Estimates from a network trained on simulations for materials that may not exist (not calculations).

Co3Fe7Ga26Lu6Y3 in P3m1, no. 156 by ML-r²SCAN -> lowest plasma frequency 1.2 eV
Ga5Lu3O12 garnet, N replacing O, in the growth environment that most promotes this defect by ML-r²SCAN with HSE06 band edges (remark: further charges may be stable) -> formation energy with Fermi level at valence band top (charge +2) -0.5 eV
SrPt3Ge9 in C2/m by ML-r²SCAN -> elastic constant (C33) 158 GPa
Gd8PbO13 in P21/m, no. 11 by ML-r²SCAN -> vibrational free energy (600 K) -94 meV/atom